# Estimates from a network trained on simulations for real and hypothetical materials

[ML-r2SCAN with HSE06's shift] amorphous 38.9In₂O₃–61.1MgO (mol%) (remark: a learned potential made the glass; this method failed a lab check): predicted Tauc-plot optical bandgap = 2.52 eV
[ML-r2SCAN with HSE06's shift] amorphous 77.3HfO₂–22.7B₂O₃ (mol%) (remark: a learned potential made the glass; this method failed a lab check): predicted Tauc-plot optical bandgap = 5.76 eV